| Crystal | Space group | System | Theory | Surface energy σ [J/m2] |
|---|---|---|---|---|
| In₂MgTe₄ | #39 | (010) surface plane | ML-r²SCAN+rVV10 | 0.41 |